Output of a DFT surrogate for known or invented materials:

orthorhombic Li$_6$CrH$_{12}$Ir$_4$ in Fddd by ML-r²SCAN => elastic constant (C44) 41.0 GPa
hexagonal PdZn$_5$Sc$_3$Ca$_3$ in P-6 by ML-r²SCAN => elastic constant (C44) 31.2 GPa
hexagonal Ta$_4$GeC$_2$P in P-6m2 by ML-r²SCAN => elastic constant (C44) 187.6 GPa
monoclinic Hf$_4$Cu$_2$AsCa in Pm by ML-r²SCAN => elastic constant (C44) 64.8 GPa
orthorhombic SnAg$_2$TeS$_2$ in Imm2 by ML-r²SCAN+rVV10 and r²SCAN => elastic constant (C44) 14.7 GPa
orthorhombic Cr$_6$BN$_3$ in Amm2 by ML-r²SCAN => elastic constant (C44) 135.6 GPa
Fe2W6Ga in Fmmm by ML-r²SCAN => elastic constant (C44) 127.3 GPa
TmAgSn in P63mc by ML-r²SCAN => elastic constant (C44) 55.3 GPa
monoclinic CoBaGe$_2$O$_6$ in C2/c by ML-r²SCAN+U => elastic constant (C44) 50.7 GPa
monoclinic Mn$_2$CeTe$_6$ in C2/m by ML-r²SCAN+rVV10 => elastic constant (C44) 16.4 GPa
tetragonal Co$_2$LaGeP in I4mm by ML-r²SCAN => elastic constant (C44) 88.7 GPa
hexagonal Sc$_9$Tm$_6$Ba$_8$Te$_9$ in P6$_3$/mmc by ML-r²SCAN+rVV10 => elastic constant (C44) 26.1 GPa
tetragonal Cr$_2$CdTe$_2$ in P-4m2 by ML-r²SCAN+rVV10 => elastic constant (C44) 13.6 GPa
tetragonal CdMgGe$_2$P$_4$ in I-4 by ML-r²SCAN+rVV10 => elastic constant (C44) 50.2 GPa
trigonal Zn$_2$CaBaSi$_2$ in P-3m1 by ML-r²SCAN => elastic constant (C44) 35.6 GPa
triclinic W$_8$FeNb$_6$Mn$_8$Hf in P1 by ML-r²SCAN => elastic constant (C44) 88.2 GPa
tetragonal Rh$_8$Cu$_4$Zn$_3$Mn$_9$ in P4/mmm by ML-r²SCAN => elastic constant (C44) 109.5 GPa
Ca5TaN5 in Cm by ML-r²SCAN => elastic constant (C44) 41.9 GPa
monoclinic In$_4$C in P2$_1$/m by ML-r²SCAN => elastic constant (C44) 14.2 GPa
Ca3Al2Ge3O12 in Ia-3d by ML-r²SCAN => elastic constant (C44) 92.4 GPa
cubic Al$_{18}$Ti$_2$Ta$_3$ in Fd-3m by ML-r²SCAN => elastic constant (C44) 95.6 GPa
Nd2GaCrO6 in R3 by ML-r²SCAN+U => elastic constant (C44) 81.7 GPa
tetragonal Ag$_3$PtLa$_4$ in P4/mmm by ML-r²SCAN => elastic constant (C44) 14.7 GPa
orthorhombic AuIr$_4$ in Cmmm by ML-r²SCAN => elastic constant (C44) 138.2 GPa